These calculated values have been blurred a little, so none is exact

When vanadium migration by the vacancy mechanism in Cu [Fm-3m] (fcc, on Cu's site, paired with a vacancy of Cu) is calculated with approximate DFT (r2SCAN), the migration barrier for 3D diffusion is 0.77 eV.
We ran approximate HSE06 on substitutional Ge on the Al sublattice diffusing with a Al vacancy with charge -2 in wurtzite AlN and found that its diffusion barrier (within the (0 0 1) plane) is 2.97 eV.